Learned estimates of DFT results for materials that may not exist (not calculations):

Calculations on Si12H14C4NO4 (No. 148) with ML-r2SCAN+rVV10 yield a mean electron mass of 2.9 electron masses.